Machine-learning estimates for known or invented materials (not calculations)

When a two-layer V2PdSe6 slab is calculated with ML-r2SCAN+rVV10 (remark: this method failed a lab check), the reversible work of separation per unit interface area is 0.378 J/m2.
When a two-layer TaPd2Te2 slab is calculated with ML-r2SCAN+rVV10 (remark: this method failed a lab check), the reversible work of separation per unit interface area is 0.374 J/m2.